## Zr2CSe (P63/mmc)
ML-DFT-r2SCAN results
bulk modulus: 162 GPa

## (110) Y3Ir2Au surface (#123)
ML-DFT-r2SCAN results
work function Φ: 3.43 eV

## Zr2Pd/Si(100) stack, with B segregation
ML-r2SCAN with HSE06 band edges results
remark: this method failed a lab check
Schottky barrier height for electrons: 0.29 eV

## Ni3GeP2S2 (#5)
ML-DFT-r2SCAN results
remark: without LO-TO splitting
highest phonon wavenumber at q = 0 (without LO–TO splitting): 433 cm^-1

## Gd3YBi3PtF25 (C2/c)
ML-DFT-r2SCAN results
me*: 10.0 m₀

## Ta3In/a-HfO2 interface
ML-DFT-r2SCAN results
remark: a learned potential made the glass; this method failed a lab check
EWF: 3.85 eV

## amorphous MgSiScON (16.2 at.% Mg, 14.5 at.% Si, 12 at.% Sc, 45.2 at.% O and 12 at.% N)
an ML model of a learned potential results
mass density: 3.12 g/cm³

## amorphous As95Y5 oxynitride with 20% N
ML-DFT-HSE06 results
remark: a learned potential made the glass
predicted band gap (tail states included): 3.45 eV